# Surrogate-model predictions

Crystal, Space group, Functional, Result
RbBaCrH6, P1, ML-DFT-HSE06, electronic permittivity 3.21
CsEuCl3, "Pm, monoclinic", ML-DFT-HSE06, electronic permittivity 2.68
CuBaO2, "Cmme, orthorhombic", ML-r2SCAN and HSE06, electronic permittivity 4.61
K2Al2Co2Ni2AgF24, "P3m1, trigonal", ML-r2SCAN+U, electronic permittivity 3.05
Lu2Br5Cl, "Pnc2, orthorhombic", ML-DFT-r2SCAN, electronic permittivity by r2SCAN 3.19
MnTl3Si3O10, P21/c, ML-DFT-r2SCAN, electronic permittivity 3.77
Li3K14IBr18, "Cm, monoclinic", ML-DFT-r2SCAN, electronic permittivity by r2SCAN 2.48
RbKNaAlH2F4, "P42/mmc, tetragonal", ML-DFT-HSE06, electronic permittivity 2.17
Gd2Zr2O7, "C2/m, monoclinic", ML-DFT-r2SCAN, electronic permittivity 3.60
GeBiS, "Pnna, orthorhombic", ML-r2SCAN and r2SCAN+rVV10, electronic permittivity 10.6
BiB3O6, "C2, monoclinic", ML-r2SCANh, electronic permittivity 3.16
BaTi2O5, "Pnma, orthorhombic", ML-DFT-r2SCAN, electronic permittivity by r2SCAN 4.38
Ho3Cu3Sb4, I-43d, ML-DFT-r2SCAN, electronic permittivity by r2SCAN 23.5
Mn(N3)2, "Fddd, orthorhombic", ML-DFT-r2SCAN, electronic permittivity 4.13
Sr2YSbO6, "Fm-3m, cubic", ML-r2SCAN+U and HSE06, electronic permittivity 3.55
CaSiO3, "Aem2, orthorhombic", ML-DFT-r2SCAN, electronic permittivity by r2SCAN 2.68
SiTe2, "I-42d, tetragonal", ML-DFT-r2SCAN, electronic permittivity by r2SCAN 8.1
Cu2GeO4, "I41/amd, tetragonal", ML-r2SCAN+U and HSE06, electronic permittivity 4.13
Sr3CaMn2O8, "P4mm, tetragonal", ML-r2SCAN+U and HSE06, electronic permittivity 4.93
Ba3AlP3, Cmce, ML-DFT-HSE06, electronic permittivity 7.35
Al2VO4(PO4), "C2, monoclinic", ML-DFT-r2SCAN, electronic permittivity by r2SCAN 2.43
K2AgSbS4, P-1, ML-DFT-r2SCAN, electronic permittivity by r2SCAN 4.60
Sc2Zr3S9, "R-3m, rhombohedral", ML-DFT-r2SCAN, electronic permittivity by r2SCAN 7.50
Ba4Mg2AsP3, Cmc21, ML-r2SCAN and r2SCAN+rVV10, electronic permittivity 7.66